Estimates for ideal, clean interfaces

At the ML-predicted r2SCAN+rVV10 level, a TaB(001)/CaF$_{2}$(111) junction (remark: this method failed a lab check: work of separation) shows a work of separation (WoS) of 0.88 J m⁻².

According to ML-predicted r2SCAN+rVV10, a NiSi(111)/Sr(0001) junction has a work of separation (WoS) of 2.25 J m⁻².

At the ML-predicted r2SCAN+rVV10 level, Sr(111) on LaOCl(001) (matlockite structure) (remark: this method failed a lab check: a work of adhesion's change between two substrates) shows an interfacial cleavage energy of 0.39 J m⁻².

At the ML-predicted r2SCAN+rVV10 level, a RbN$_{3}$(001)/MgCl$_{2}$(0001) junction shows a work of separation (WoS) of 0.17 J m⁻².